Estimated by a model fitted to DFT

- rhombohedral BaNiF$_6$(11$\bar{2}$0)/rhombohedral RbNdS$_2$(10$\bar{1}$4) stack: estimated r²SCAN+rVV10 work of separation 1 J/m²
- P4/mmm TiAl(001) on Fdd2 Sr3As4(110): estimated r²SCAN+rVV10 (remark: this method failed a lab check: work of separation) work of separation 2.6 J/m²
- tetragonal InBi(001)/orthorhombic CoB(001) stack: estimated r²SCAN+rVV10 work of separation 2.2 J/m²
- Fm-3m TiC(100) on Fm-3m SrS(100): estimated r²SCAN+rVV10 (remark: this method failed a lab check: work of separation) work of separation 0.7 J/m²
- Al(001) on SrMoO4(001) (scheelite structure): estimated r²SCAN+rVV10 (remark: this method failed a lab check: a work of adhesion's change between two substrates) work of separation 0.6 J/m²
- tetragonal Li$_2$CN$_2$(101)/rhombohedral RbSmO$_2$(0001) stack: estimated r²SCAN+rVV10 work of separation 0.1 J/m²
- tetragonal Pd$_4$S(100)/tetragonal ZnGeP$_2$(100) stack: estimated r²SCAN+rVV10 (remark: this method failed a lab check: work of separation) work of separation 3 J/m²
- cubic Co$_2$FeAl(110)/cubic V$_3$Ge(110) stack: estimated r²SCAN+rVV10 work of separation 4.8 J/m²
- Fm-3m CoO(100) on Pnnm FeAs2(101): estimated r²SCAN+rVV10 work of separation 1.1 J/m²
- cubic YAg(111)/hexagonal AuSn(0001) stack: estimated r²SCAN+rVV10 work of separation 3.3 J/m²
- cubic HoTl(110)/rhombohedral KSmS$_2$(10$\bar{1}$4) stack: estimated r²SCAN+rVV10 (remark: this method failed a lab check: work of separation) work of separation 1 J/m²
- Au(111)/SiO$_2$(001) (α-cristobalite structure): estimated r²SCAN+rVV10 (remark: this method failed a lab check: a work of adhesion's change between two substrates) work of separation 1 J/m²
- hexagonal Os(10$\bar{1}$1)/cubic Cu(111) stack: estimated r²SCAN+rVV10 work of separation 4.3 J/m²
- cubic FeCo(110)/tetragonal OsAl$_2$(110) stack: estimated r²SCAN+rVV10 (remark: this method failed a lab check: work of separation) work of separation 3.9 J/m²
- tetragonal InBi(001)/cubic ZrW$_2$(100) stack: estimated r²SCAN+rVV10 work of separation 2.8 J/m²
- zirconium disilicide (010) on barium hexafluorostannate (10-10): estimated r²SCAN+rVV10 (remark: this method failed a lab check: work of separation) work of separation 2.2 J/m²
- rhombohedral PdCoO$_2$(0001)/rhombohedral Sb$_2$Te$_3$(0001) stack: estimated r²SCAN+rVV10 (remark: this method failed a lab check: work of separation) work of separation 2.4 J/m²
- cubic TiRe(110)/cubic LiGa(111) stack: estimated r²SCAN+rVV10 work of separation 2.7 J/m²
- cubic VTc(110)/orthorhombic LaYO$_3$(100) stack: estimated r²SCAN+rVV10 (remark: this method failed a lab check: work of separation) work of separation 2 J/m²
- Y(0001)/KBr(110) (rock salt type): estimated r²SCAN+rVV10 (remark: this method failed a lab check: a work of adhesion's change between two substrates) work of separation 0.6 J/m²
- Fe(110)/CaZrO$_3$(001) (orthorhombic perovskite type): estimated r²SCAN+rVV10 (remark: this method failed a lab check: a work of adhesion's change between two substrates) work of separation 1.7 J/m²
- Pm-3m NbRh3(100) on Fm-3m Pd(100): estimated r²SCAN+rVV10 work of separation 5.9 J/m²
- orthorhombic ZnSiN$_2$(010)/rhombohedral MgPdF$_6$(01$\bar{1}$2) stack: estimated r²SCAN+rVV10 work of separation 1.7 J/m²
- hexagonal AuSn(10$\bar{1}$0)/rhombohedral Ca$_2$AsI(0001) stack: estimated r²SCAN+rVV10 (remark: this method failed a lab check: work of separation) work of separation 0.2 J/m²
- hexagonal Cr$_2$AlC(0001)/hexagonal InGaO$_3$(0001) stack: estimated r²SCAN+rVV10 (remark: this method failed a lab check: work of separation) work of separation 2.6 J/m²
- cubic KH(100)/trigonal Te(10$\bar{1}$0) stack: estimated r²SCAN+rVV10 work of separation 0.3 J/m²
- orthorhombic Si$_2$N$_2$O(110)/orthorhombic MgTi$_2$O$_5$(110) stack: estimated r²SCAN+rVV10 work of separation 2.1 J/m²
- Pm-3m TmIn3(110) on Pm-3m Sc3InN(100): estimated r²SCAN+rVV10 work of separation 2.1 J/m²
- Al(001)/Mo$_2$N(001) (anti-anatase type): estimated r²SCAN+rVV10 (remark: this method has passed no lab check, and failed one on pairs that react) work of separation 2.9 J/m²
- Cmcm TiSi2(010) on Pm-3n Nb3Sn(110): estimated r²SCAN+rVV10 work of separation 4.9 J/m²
- cubic Rh(110)/cubic SrO(100) stack: estimated r²SCAN+rVV10 (remark: this method failed a lab check: work of separation) work of separation 1.4 J/m²
- monoclinic Pt$_5$Se$_4$(001)/cubic AgSbF$_6$(110) stack: estimated r²SCAN+rVV10 (remark: this method failed a lab check: work of separation) work of separation 0.3 J/m²